formula & space group & theory & energy of formation [eV per atom] \\
\hline
orthorhombic Mg$_5$FeGeO$_8$ & Immm & ML-HSE06 & -2.46 \\